Values estimated by a neural network for known or invented materials (not calculations):

Formula & Method & Result \\
\hline
trigonal ZrSe$_2$(0001)/cubic Si(111) heterostructure, coincidence cell 2 & ML-r2SCAN+rVV10 with HSE06 band edges & VBO (ZrSe$_2$ − Si) 0.1 eV \\
Pm-3m BaZrO3(100) on P63/m LaBr3(10-11) & ML-r2SCAN+rVV10 with HSE06 band edges & VBO (BaZrO$_3$ − LaBr$_3$) 0.1 eV \\
cubic ZnGa$_2$O$_4$(100)/SiO$_2$(001) (I$\bar{4}$2d) heterostructure & ML-r2SCAN+rVV10 with HSE06 band edges & VBO (ZnGa$_2$O$_4$ − SiO$_2$) 0.6 eV \\
orthorhombic RuAs$_2$(010)/cubic Si(110) heterostructure, coincidence cell 2 & ML-r2SCAN+rVV10 with HSE06 band edges & VBO (RuAs$_2$ − Si) -0.6 eV \\
orthorhombic YCuS$_2$(101)/cubic Li$_2$Te(110) heterostructure, coincidence cell 3 & ML-r2SCAN+rVV10 with HSE06 band edges & VBO (YCuS$_2$ − Li$_2$Te) -0.3 eV \\
monoclinic MgWO$_4$(010)/cubic YPtSb(100) heterostructure & ML-r2SCAN+rVV10 with HSE06 band edges & VBO (MgWO$_4$ − YPtSb) -4.5 eV \\
R-3c IrF3(01-12) on Fm-3m LuN(100) & ML-r2SCAN+rVV10 with HSE06 band edges & VBO (IrF$_3$ − LuN) -1.0 eV \\
cubic BP(100)/cubic MgRh$_2$O$_4$(100) heterostructure & ML-r2SCAN+rVV10 with HSE06 band edges & VBO (BP − MgRh$_2$O$_4$) 0.9 eV \\
rhombohedral Sr$_3$V$_2$O$_8$(0001)/tetragonal Ba$_4$As$_2$O(001) heterostructure & ML-r2SCAN+rVV10 with HSE06 band edges & VBO (Sr$_3$V$_2$O$_8$ − Ba$_4$As$_2$O) -3.8 eV \\
rhombohedral NaInS$_2$(10$\bar{1}$1)/trigonal AlAsO$_4$(01$\bar{1}$2) heterostructure & ML-r2SCAN+rVV10 with HSE06 band edges & VBO (NaInS$_2$ − AlAsO$_4$) 2.7 eV \\
orthorhombic CaTiO$_3$(010)/tetragonal SrWO$_4$(001) heterostructure & ML-r2SCAN+rVV10 with HSE06 band edges & VBO (CaTiO$_3$ − SrWO$_4$) 1.5 eV \\
hexagonal CrSi$_2$(10$\bar{1}$0)/cubic OsSi(110) heterostructure & ML-r2SCAN+rVV10 with HSE06 band edges & VBO (CrSi$_2$ − OsSi) -0.4 eV \\